Learned estimates of DFT results for possibly hypothetical materials:

[ML-r²SCAN] a-Zr51B49 (at.%) (remark: a learned potential made the glass): mass per unit volume = 5.91 g/cm3
[ML-r²SCAN] La52Hf48 metallic glass (at.%) (remark: a learned potential made the glass): mass per unit volume = 9.19 g/cm3
[ML-r2SCAN+rVV10] a-Al2O3–HfO2–SrO (73.9 mol% Al2O3, 19.1 mol% HfO2, 7 mol% SrO) (remark: a learned potential made the glass): mass per unit volume = 4.12 g/cm3
[ML-r2SCAN+rVV10] a-Ti20As32Sb5Se43 (at.%) (remark: a learned potential made the glass): mass per unit volume = 4.62 g/cm3